Output of a DFT surrogate for known or invented materials (not simulated directly).

aluminum niobate [F4̄3m] was studied in ML-r2SCAN + SOC, where its spin splitting ΔEVB equals 0.01 meV.
Within ML-r2SCAN + SOC, C₁₅H₁₄N₂O₃ [P4/n] is found to have a spin splitting ΔEVB of 0.00 meV.
La₃LiSiTe₇ [P6₃] was studied in ML-r2SCAN + SOC, where its spin splitting ΔEVB equals 13.52 meV.
Ra₂TeSe [R3̄m] was studied in ML-r2SCAN + SOC, where its spin splitting ΔEVB equals 0.00 meV.